A fitted model's guesses for materials that may not exist (not first-principles results):

Compound, Space group, Functional, Highest electromechanical coupling k² in the thickness-shear mode [%]
Ca2GeSe2Te2, Ama2, ML-r²SCAN+rVV10 and r²SCAN, 19.8